Estimates, from a fitted model

# ML-estimated band gap energy [electron-volts]; ML-estimated highest phonon frequency [cm^-1]; ML-estimated volume per atom [Å^3]; ML-estimated Debye temperature [K]; ML-estimated thermal conductivity [W/(cm K)]
O6 S1 V2 is 1.55 1158 12.2 400 0.032
Cs2Sn0.97In0.01I5.99 is 1.28 169 44 98 0.0043
Rb2HgOsBr5 is 1.88 252 33 110 0.0039
Eu1 In1 O8 V2 is 2.99 938 13.7 390 0.036
Sn0.8973Ge0.0997Se is 0.84 192 27 190 0.009
CaYAgO3 is 3.71 575 15.6 350 0.034
Ga₄Rb₀.₁₉In₀.₈₁SbS₉ is 2.61 423 24 250 0.010
CuAl₀.₅₃Cr₀.₄₇O₂ is 3.30 777 10.5 530 0.048
Tb₂Cu₀.₂₅S₀.₇₅O₂ [No. 164] is 3.04 558 16.2 370 0.026
Ba2 O7 Ta2 [No. 36] is 4.09 863 14.6 360 0.015
Fe₀.₉Mn₀.₁Se is 0.83 289 19.3 210 0.028
Ba2 Fe1 Li2 O2 Se2 is 1.91 531 19.1 260 0.019
Tl0.8In0.2Sn0.8Se2 is 1.23 211 29 150 0.0043
Cu11 O3 is 1.42 503 12.1 270 0.10
RbBi2.91Sb0.09Se5 is 0.51 175 31 150 0.0053
As1 Ge1 Li1 O5 is 5.15 1010 11.3 510 0.046
BiI₀.₁₈Br₀.₈₂ is 0.25 147 35 110 0.0059
Ag2 As8 Hg7 I6 is 1.39 247 29 130 0.0046
Hf₀.₁Ti₀.₉Se₂ is 0.08 303 22 230 0.030
Al₀.₉₆Ga₀.₀₄As is 2.24 381 23 390 0.33
H6S5N5Cl2 is 2.78 2738 14.5 240 0.021
In₀.₁Al₀.₉As₀.₉P₀.₁ is 2.17 413 23 370 0.11
Cs1 Ga3 O10 Ta2 is 4.35 954 14.2 380 0.022
Li0.5GePd0.95Zn0.8S4 is 1.94 487 21 280 0.024